Estimates, from a fitted model

Columns: ML-estimated energy gap [eV]; ML-estimated Debye temperature θ_D [K]; ML-estimated bulk modulus B [GPa]; ML-estimated heat of formation [eV/atom]
Cs₃Y₁.₂Bi₀.₈F₉ is 5.32 218 32.8 -3.29
Cs₅Nb₂Se₄Br₉ is 1.88 122 12.7 -1.45
Cu₂ZnGe₀.₀₁Sn₀.₉₉SeS₃ is 1.44 289 68 -0.56
MgHBr is 5.39 267 20.5 -1.07
NaSm(BaO₃)₂ is 3.95 318 79 -2.56
K3NaSn2.4Ge0.6Se8 is 2.09 155 16.0 -0.87
La₃RbSiP₇ is 1.36 302 55 -1.11
Nb0.92Sb0.08NO is 2.02 551 260 -1.83
Li₁.₉₇Tl₀.₀₃O is 5.67 833 75 -2.01
Ga₀.₆₈In₀.₃₂As₀.₈₆Sb₀.₁₄ is 0.77 286 67 -0.33
La₀.₀₆Pr₁.₉₄NiO₄ is 3.42 390 137 -2.96
NiBr₀.₇Cl₁.₃ (R-3m) is 3.01 198 23.1 -0.94
CaGaCuSe₃ is 2.02 229 48.7 -1.11
MnFe2Se3 is 1.17 197 31.5 -0.50
Cs₂PF₆ is 6.97 140 13.3 -2.93
ZnIn₂Se₃S is 2.09 215 38.4 -0.75
SrGd₂Ti₂Mn₅O₁₄ is 1.71 499 163 -2.90
GeF₀.₀₂I₁.₉₈ is 2.37 135 20.3 -0.28
La₃InSe₆ is 1.46 230 62 -1.86
Sn0.8973Ge0.0997Se is 0.84 189 34.4 -0.42
Cs₂Ba₃Sn₂Se₈ is 2.23 146 19.3 -1.48
CsSmGeSe₃ is 1.81 165 24.2 -1.38
Ba2Ca0.9Ni0.1TeO6 is 3.50 430 124 -2.65
CsAl0.13W1.87O6 is 3.24 290 81 -2.31